Surrogate-model predictions

- cubic TiC(100) grown on trigonal Hf2N2S(0001): ML-estimated r2SCAN+rVV10 (remark: this method failed a lab check: work of separation) ideal work of separation 1.79 J/m²
- tetragonal CuAu(101) grown on tetragonal MgAs4(100): ML-estimated r2SCAN+rVV10 (remark: this method failed a lab check: work of separation) ideal work of separation 1.18 J/m²
- monoclinic Ni5Ge3(100) grown on hexagonal HfB2(10-11): ML-estimated r2SCAN+rVV10 ideal work of separation 4.34 J/m²
- rhombohedral NaInS2(10-11) grown on TiO2(101) [I41/amd]: ML-estimated r2SCAN+rVV10 ideal work of separation 0.42 J/m²
- tetragonal Bi2O2Se(101) grown on β-ZrMo2O8(20-1): ML-estimated r2SCAN+rVV10 ideal work of separation 0.63 J/m²
- hexagonal InN(0001)B grown on trigonal Li2CeN2(0001): ML-estimated r2SCAN+rVV10 ideal work of separation 1.69 J/m²
- fcc Cu(110) grown on chalcopyrite ZnSnSb2(110): ML-estimated r2SCAN+rVV10 (remark: this method failed a lab check: work of separation) ideal work of separation 2.14 J/m²
- P63/mmc YSF(10-10) on F-43m VFeSb(110): ML-estimated r2SCAN+rVV10 ideal work of separation 1.47 J/m²
- tetragonal Hf2Si(101) grown on L12 HfIr3(110): ML-estimated r2SCAN+rVV10 ideal work of separation 5.62 J/m²
- hexagonal Zr5Si3(10-10) grown on cubic NiAl(110): ML-estimated r2SCAN+rVV10 ideal work of separation 3.49 J/m²
- cubic CdSe(110) grown on hexagonal K3Sb(0001): ML-estimated r2SCAN+rVV10 ideal work of separation 0.34 J/m²
- trigonal SrGeTeO6(11-20) grown on olivine-type BeAl2O4(100): ML-estimated r2SCAN+rVV10 ideal work of separation 2.08 J/m²
- TaN(10-11) [P-62m] grown on orthorhombic Rh2O3(100): ML-estimated r2SCAN+rVV10 (remark: this method failed a lab check: work of separation) ideal work of separation 3.73 J/m²
- tetragonal MgSiAs2(101) grown on defect chalcopyrite ZnIn2Te4(100): ML-estimated r2SCAN+rVV10 ideal work of separation 0.75 J/m²
- P63/mmc Zr2InN(0001) on R-3 BaSnF6(11-20): ML-estimated r2SCAN+rVV10 (remark: this method failed a lab check: work of separation) ideal work of separation 3.16 J/m²
- trigonal TiTe2(0001) grown on hexagonal BaAg5(10-10): ML-estimated r2SCAN+rVV10 ideal work of separation 1.16 J/m²